Machine-learning estimates, not calculations

Calculations on migration of the P_W–V_W pair in W in #229 (bcc) with ML-estimated r2SCAN meta-GGA yield a migration barrier of 1.98 eV. With ML-predicted HSE06 hybrid DFT, we obtain for a Sc-for-Hf substitution complexed with a Mn-for-Hf substitution (Sc_Hf–Mn_Hf) in o-HfO₂ in #29 a pairing energy (Mn_Hf (q = -2) + Sc_Hf (q = -1) -> (Mn_Hf–Sc_Hf) (q = -3), > 0 is attractive) of -0.26 eV. Calculations on C interstitial migration in SeZn in #216 (zinc-blende, q = 0) with surrogate HSE06 hybrid DFT yield a migration barrier of 1.11 eV. Calculations on F in an interstitial position complexed with a substitutional B dopant (Fᵢ–B_Ge) in diamond-cubic Ge in #227 with ML-predicted HSE06 hybrid DFT (remark: shallow levels aren't counted) yield a transition level (0/2-) below Ec of 0.17 eV. Calculations on interstitial C next to interstitial Ni in Si2N2O in Cmc21 with ML-estimated HSE06 hybrid DFT yield a pairing energy (neutral defects, > 0 is attractive) of 1.2 eV. Calculations on a Ta-for-Si substitution complexed with Si on the N site (Ta_Si–Si_N) in β-N₄Si₃ with ML-predicted HSE06 hybrid DFT yield a pairing energy (Si_N (q = +1) + Ta_Si (q = +1) -> (Si_N–Ta_Si) (q = +2), > 0 is attractive) of -0.28 eV. With ML-predicted HSE06 hybrid DFT, we obtain for Si on S's site next to interstitial F in 2H-WS2 in P63/mmc a pairing energy (neutral defects, > 0 is attractive) of 0.59 eV. With ML-estimated r2SCAN meta-GGA, we obtain for migration of the Cl_O–V_O pair in MgO in #225 (rock-salt, q = -1) a migration barrier of 5.03 eV. With estimated HSE06 hybrid DFT, we obtain for Be in an interstitial position complexed with a Li-for-Zn substitution (Beᵢ–Li_Zn) in GaInO₄Zn in #10 (ordered arrangement of the alloy atoms) a pairing energy (Fermi energy at the conduction band edge, > 0 is attractive) of 1.4 eV. With ML-predicted r2SCAN meta-GGA, we obtain for B interstitial migration in GeO₂ in #152 (α-quartz, q = +3) a migration barrier of 0.91 eV. With estimated r2SCAN meta-GGA, we obtain for S interstitial migration in C in #227 (diamond-cubic, q = -2) a migration barrier of 3.66 eV. With estimated HSE06 hybrid DFT, we obtain for Br on N's site next to Si on N's site in wurtzite AlN in P63mc (remark: shallow levels aren't counted) a transition level (4+/3+) above Ev of 0.38 eV. With estimated HSE06 hybrid DFT, we obtain for C on Hf's site next to Mn on Zr's site in HfZrO4 in Pc (an ordered alloy) (remark: shallow levels aren't counted) a transition level (4-/5-) above Ev of 4.79 eV. Calculations on a Sb-for-In substitution complexed with a Ge-for-In substitution (Sb_In–Ge_In) in cubic In₂O₃ with surrogate HSE06 hybrid DFT yield a pairing energy (Ge_In (q = +1) + Sb_In (q = +2) -> (Ge_In–Sb_In) (q = +3), > 0 is attractive) of -0.58 eV. With ML-HSE06 hybrid DFT, we obtain for Fe in an interstitial position complexed with an In-for-C substitution (Feᵢ–In_C) in 4H-CSi a pairing energy (In_C (q = -1) + Feᵢ (q = +1) -> (In_C–Feᵢ) (q = 0), > 0 is attractive) of 1 eV. With estimated HSE06 hybrid DFT, we obtain for a Zn-for-Al substitution complexed with a Fe-for-Al substitution (Zn_Al–Fe_Al) in α-Al₂O₃ a pairing energy (Fe_Al (q = +1) + Zn_Al (q = 0) -> (Fe_Al–Zn_Al) (q = +1), > 0 is attractive) of 0.63 eV.